Estimates from a network trained on simulations:

crystal & space group & method & reflectance (λ = 650 nm) [%] \\
\hline
Cu2RuO3 & P21/m & ML-DFT (r2SCAN) & 36.1 \\
Sc$_{3}$YAl$_{2}$ intermetallic & #26 & ML-DFT (r2SCAN) & 54.8 \\